# Neural-network predictions for known or invented materials (not calculations)

Formula, Method, Remark, Valence-band edge of the first layer above that of the second layer [eV]
"NaTaO₃/CaSnO₃ heterojunction, (001) orientation, at the in-plane lattice constant of SrTiO₃", an ML model of a dielectric-dependent hybrid+SOC, this method failed a lab check, 0.42
"LaGaO₃/La₀.₅Bi₀.₅Al₀.₂₅Sc₀.₇₅O₃ heterojunction, (001) orientation, at the in-plane lattice constant of NdGaO₃", an ML model of a dielectric-dependent hybrid+SOC, this method failed a lab check, -1.02
"SrHfO₃/KTaO₃ heterojunction, (001) orientation, at the in-plane lattice constant of PbSnO₃", an ML model of a dielectric-dependent hybrid+SOC, this method failed a lab check, -0.45
"β-In₀.₅Ga₁.₅O₃/β-Al₀.₇₅In₀.₅Ga₀.₇₅O₃ heterojunction, (−201) orientation, at the in-plane lattice constant of β-AlGaO₃", an ML model of a dielectric-dependent hybrid+SOC, this method failed a lab check, 0.04
Sr0.5Pb0.5Zr0.75Ti0.25O3/PbSnO3 on BaSnO3(001), an ML model of a dielectric-dependent hybrid+SOC, this method failed a lab check, 0.30
"β-Al₁.₂₅In₀.₂₅Ga₀.₅O₃/β-Al₀.₅In₀.₂₅Ga₁.₂₅O₃ heterojunction, (−201) orientation, at the in-plane lattice constant of β-AlIn₀.₅Ga₀.₅O₃", an ML model of a dielectric-dependent hybrid+SOC, this method failed a lab check, -0.27
"BiScO₃/SrZr₀.₂₅Ti₀.₇₅O₃ heterojunction, (001) orientation, at the in-plane lattice constant of BaTiO₃", an ML model of a dielectric-dependent hybrid+SOC, this method failed a lab check, 0.80
AgTa0.75Sb0.25O3/CaHf0.75Sn0.25O3 on KTa0.75Nb0.25O3(001), an ML model of a dielectric-dependent hybrid+SOC, this method failed a lab check, 0.90
BaSn0.5Ge0.5O3/LaScO3 on Sr0.5Pb0.5Hf0.25Ti0.75O3(001), an ML model of a dielectric-dependent hybrid+SOC, this method failed a lab check, -0.37
La0.5Bi0.5Ga0.5In0.5O3/LaGaO3 on SrHfO3(001), an ML model of a dielectric-dependent hybrid+SOC, this method failed a lab check, 0.54
"La₀.₅Bi₀.₅Al₀.₂₅Sc₀.₇₅O₃/Sr₀.₅Pb₀.₅HfO₃ heterojunction, (001) orientation, at the in-plane lattice constant of NdScO₃", an ML model of a dielectric-dependent hybrid+SOC, this method failed a lab check, -0.08
"PbSnO₃/LaScO₃ heterojunction, (001) orientation, at the in-plane lattice constant of GdScO₃", an ML model of a dielectric-dependent hybrid+SOC, this method failed a lab check, 0.51
"SrHf₀.₇₅Ti₀.₂₅O₃/SrHfO₃ heterojunction, (001) orientation, at the in-plane lattice constant of La₀.₅Bi₀.₅In₀.₅Y₀.₅O₃", an ML model of a dielectric-dependent hybrid+SOC, this method failed a lab check, 0.27
AgTaO3/La0.5Y0.5ScO3 on Sr0.5Ca0.5TiO3(001), an ML model of a dielectric-dependent hybrid+SOC, this method failed a lab check, 0.69
"NaNbO₃/K₀.₅Ag₀.₅TaO₃ heterojunction, (001) orientation, at the in-plane lattice constant of NdGaO₃", an ML model of a dielectric-dependent hybrid+SOC, this method failed a lab check, -0.54
"AgNbO₃/BiAl₀.₇₅Ga₀.₂₅O₃ heterojunction, (001) orientation, at the in-plane lattice constant of SrTiO₃", an ML model of a dielectric-dependent hybrid+SOC, this method failed a lab check, 0.20